Estimated by a model fitted to DFT

Within ML-predicted r²SCAN+rVV10, monoclinic MgV2O6(001) on orthorhombic Ag2SiO3(001) is found to have a W_sep of 1.08 J/m^2.
Within ML-predicted r²SCAN+rVV10, P4/nmm TaMoN(001) on C2/m Nb6C5(11-1) is found to have a W_sep of 2.64 J/m^2.
P21/m Bi2In4S9(100) on Fm-3m MnS(100) was studied in ML-predicted r²SCAN+rVV10, where its W_sep equals 0.44 J/m^2.
orthorhombic KAuO2(001) on trigonal SiO2(01-11) was studied in ML-predicted r²SCAN+rVV10, where its W_sep equals 0.7 J/m^2.
P42/m PdS(001) on Amm2 BaTiO3(100) was studied in ML-predicted r²SCAN+rVV10, where its W_sep equals 1.04 J/m^2.
Within ML-predicted r²SCAN+rVV10, I4/mmm TiH2(101) on F-43m GaP(100) (remark: this method failed a lab check: work of separation) is found to have a W_sep of 1.71 J/m^2.
hexagonal AuSn(10-10) on hexagonal Li3As(0001) was studied in ML-predicted r²SCAN+rVV10 (remark: this method failed a lab check: work of separation), where its W_sep equals 0.92 J/m^2.
Fm-3m Fe3Al(111) on Cmcm YGe(001) was studied in ML-predicted r²SCAN+rVV10, where its W_sep equals 2.53 J/m^2.